Properties predicted by machine learning for possibly hypothetical materials (not first-principles results):

When orthorhombic La3Ga3Ge (#44) is calculated with ML-DFT (r2SCAN), the predicted band gap is 0.00 eV.
We ran ML-DFT (r2SCAN) on hexagonal RaMg2S3 (#194) and found that its predicted band gap is 2.50 eV.
We ran ML-DFT (r2SCAN) on orthorhombic Mg2Rh2Ga (#71) and found that its predicted band gap is 0.00 eV.
We ran ML-DFT (r2SCAN) on TeRh6Al (Cmme) and found that its predicted band gap is 0.00 eV.
When tetragonal Ni4Pd11ZnSe2 (#123) is calculated with ML-DFT (r2SCAN), the predicted band gap is 0.00 eV.
When La3CeH4S4O4 (P21/m) is calculated with ML-TASK, the predicted band gap is 1.21 eV.
When NaGeSi2As3 (P2) is calculated with ML-r2SCAN+rVV10, the predicted band gap is 1.27 eV.
We ran ML-DFT (r2SCAN) on monoclinic CaSn(AsO4)2 (#12) and found that its predicted band gap is 3.16 eV.
We ran ML-DFT (r2SCAN) on orthorhombic PaCr2B6 (#71) and found that its predicted band gap is 0.00 eV.
When monoclinic Cs3ScInFeBr9 (#4) is calculated with ML-r2SCAN+rVV10, the predicted band gap is 1.13 eV.
We ran ML-DFT (r2SCAN) on tetragonal CsSn (#142) and found that its predicted band gap is 1.09 eV.
When Y2SnSe4 (C2/m) is calculated with ML-r2SCAN+rVV10, the predicted band gap is 1.06 eV.